Approximate values from a learned model (not calculations):

With ML-r²SCAN+rVV10 with HSE06 band edges, we obtain for the ZrSe3(001)/Ag2SeO4(011) heterojunction an Ev(film) - Ev(substrate) of 0.42 eV.

Calculations on monolayer PbI2 in contact with Sb(0001) with ML-r²SCAN+rVV10 with HSE06 band edges (remark: this method failed a lab check) yield a ΦBn of 0.06 eV.

Calculations on Ir_N in BN (boron nitride) (P63/mmc, hexagonal) with ML-r2SCAN meta-GGA (remark: further charges may be stable) yield a charge-state transition level (0/−1) referenced to the VBM of 3.33 eV.

Calculations on a (11-21)-oriented surface of Ni2Ge (dinickel germanide) (P-62m, hexagonal) with ML-RPBE yield an energy of hydrogen adsorption with the revised Perdew–Burke–Ernzerhof (RPBE) functional of -0.53 eV.

With ML-HSEsol, we obtain for GeSe (germanium selenide) (Pnma, orthorhombic) an optical permittivity ε_opt of 12.0.

Calculations on Ge1 Na3 S3 (C2/c, monoclinic) with ML-r2SCAN meta-GGA yield an electronic dielectric permittivity εel (r2SCAN meta-GGA) of 3.98.

Calculations on Mo17 Se36 Ti1 (P-6m2, hexagonal) with ML-HSE06+D3 yield a ΔEf of -0.74 eV per atom.

Calculations on V_N^{0} in Cr1 Mg6 N5 (P63/mcm, hexagonal) (at the N-rich extreme) with ML-r2SCAN meta-GGA yield an E_f of 2.88 eV.

Calculations on ordered In0.25Ga0.75P (Pmn21, orthorhombic) with ML-HSE06 hybrid DFT yield a predicted band-gap energy of 2.12 eV.

Calculations on P on O's site in Zr6Ti4In2O15 (Pna21) (in the growth that favours it most) with ML-r²SCAN with HSE06 band edges (remark: further charges may be stable) yield a formation energy with the Fermi level at midgap of 1.78 eV.

Calculations on a Ge6 La4 Rh7(2 1 1) slab (Im-3m, cubic) with ML-r2SCAN meta-GGA yield a work function of 3.19 eV.

Calculations on the interface of In0.1875Ga0.8125As0.6875P0.3125 with Al0.625Ga0.375As on GaAs(110) with ML-HSE06+SOC (remark: this method failed a lab check) yield an Ec(second layer) - Ec(first layer) of 0.30 eV.